Calculated results with some random noise added

{"formula": "wurtzite GaN", "case": "As at a site normally held by N in the first coordination shell of P at a site normally held by N", "xc": "approximate HSE06", "E(+2/+1) − E_VBM [eV]": 0.44}
{"formula": "polar orthorhombic HfO2", "sg": "Pca21", "case": "first-neighbour pair formed by one N atom in place of a host O atom and a vacancy left by a missing O atom", "xc": "approximate HSE06", "remark": "N_O–v_O(+6) may not be converged; a level of N_O–v_O may be missing", "fixed-charge binding energy (q = +6) [eV]": -0.53}